Rh0.3Os0.7 [P63/mmc] has a room-temperature ML-estimated c lattice parameter of 5.26 Å.